Surrogate-model predictions

Calculations on one Mo atom in place of a host Zn atom paired with Ag substituting for Zn at nearest-neighbour distance in wurtzite ZnO with surrogate HSE06 yield a binding energy (positive if they attract) (Ag_Zn(-1) + Mo_Zn(+1) → Ag_Zn–Mo_Zn(0)) of 0.63 eV. Calculations on the Al_Si-Te_O complex in α-quartz SiO2 with ML-predicted HSE06 yield a binding energy of the pair in charge state -1 of 0.33 eV. Calculations on Cd on Ga's site next to I on O's site in β-Ga2O3 with estimated HSE06 yield a neutral-state association energy of 3.95 eV. Calculations on a complex of S substituting for O and Si substituting for Be in wurtzite BeO with estimated HSE06 yield a charge-conserving binding energy for S_O(0) + Si_Be(+2) → S_O–Si_Be(+2) of 0.36 eV.